Surrogate-model predictions

[ML-predicted r2SCAN+rVV10] cubic CoSi2 (110)/cubic ThN (100): work per unit area to separate the interface into two free surfaces = 2.62 J m⁻²
[ML-predicted r2SCAN+rVV10] orthorhombic ZrGe2 (021)/orthorhombic GdGaO3 (100) (remark: this method failed a lab check: work of separation): work per unit area to separate the interface into two free surfaces = 0.84 J m⁻²
[ML-predicted r2SCAN+rVV10] tetragonal Mo2N (100)/cubic BaNbO3 (100): work per unit area to separate the interface into two free surfaces = 3.4 J m⁻²
[ML-predicted r2SCAN+rVV10] cubic Ir (100)/monoclinic TaAs2 (10-1): work per unit area to separate the interface into two free surfaces = 3.55 J m⁻²